Estimated by a model fitted to DFT

- tetragonal GeO2, complex of a Ga_O substitution and a C_i interstitial: ML-predicted HSE06 (remark: shallow levels aren't counted) position of the +1/0 level above the VBM 2.91 eV
- sapphire (Al2O3), Zn on Al's site next to interstitial F: ML-predicted HSE06 (remark: shallow levels aren't counted) -1/-2 level, VBM-referenced 2.44 eV
- 4H-SiC in P63mc, S substituting for Si paired with As at a site normally held by Si at nearest-neighbour distance: ML-HSE06 (remark: shallow levels aren't counted) (+2/+1) level measured from the valence band maximum 1.68 eV
- monoclinic HfO2 in P21/c, vacancy on the Hf sublattice in the first coordination shell of Al on the Hf sublattice: ML-predicted HSE06 (remark: shallow levels aren't counted) position of the -3/-5 level above the VBM 2.46 eV
- monoclinic ZrO2, complex of Li at a site normally held by Zr and Sr substituting for Zr at nearest-neighbour separation: ML-predicted HSE06 (remark: shallow levels aren't counted) 0/-1 level relative to the VBM 1.01 eV